Q: What does ML-r²SCAN give for the (110) surface plane of HfK2S3 (No. 15)?
A: The ionization potential is 4.45 eV.

Q: What does ML-r2SCAN+rVV10 give for the (001) surface plane of SbBi3Te6 (No. 11)?
A: The ionization potential is 5.20 eV.

Task: estimate the ML-r2SCAN+D4 result for the (001) surface of WO3 (P21/m).
Answer: ionization potential 8.81 eV

Task: estimate the ML-r2SCAN+U+rVV10 result for the (0001) surface of TlTiNbO6 (P312).
Answer: ionization potential 7.66 eV

Q: What does ML-r2SCAN+rVV10 give for the (010) surface plane of In2AsN (No. 33)?
A: The ionization potential is 5.22 eV.

Task: estimate the ML-r²SCAN result for the (0001) surface plane of Mn4Sc2BaFr2O11 (No. 166).
Answer: ionization potential 2.19 eV

Task: estimate the ML-GGA-PBEsol result for the (11-1) surface plane of CdMgCaP2 (No. 11).
Answer: ionization potential 4.09 eV

Q: What does ML-r2SCAN+rVV10 give for the (10-10) surface plane of Sc3YC2S2 (No. 156)?
A: The ionization potential is 4.37 eV.